Surrogate-model predictions

Fm-3m Au(111) on F-43m CdS(111)B by ML-predicted r2SCAN+rVV10 (remark: this method failed a lab check: work of separation) → work of separation W_sep 0.79 J m⁻²